# Machine-learning estimates for materials that may not exist (not first-principles results)

When Cu2ZnBS3Br (010) in Pmn21, no. 31 is calculated with ML-r2SCAN, the ionization potential (IP) is 5.3 eV.